Estimates for ideal, clean interfaces

Task: estimate the ML-estimated r2SCAN+rVV10 result for a Mo₅Si₃ (110) [I4/mcm]/ScNi₂ (110) [Fd3̄m] stack.
Answer: work of separation 4.5 J m⁻²

Q: What does ML-estimated r2SCAN+rVV10 give for Fd-3m LaRu2(100) on C2/m Ni3Sn4(001)?
A: The work of separation is 2.7 J m⁻².

Q: What does ML-estimated r2SCAN+rVV10 give for a V₃S (110) [I4̄2m]/InTe (100) [Fm3̄m] stack?
A: The work of separation is 1.68 J m⁻².

Q: What does ML-estimated r2SCAN+rVV10 give for a Tl (0001)/SnO₂ (110) (rutile type) stack (remark: this method failed a lab check: a work of adhesion's change between two substrates)?
A: The work of separation is 1.07 J m⁻².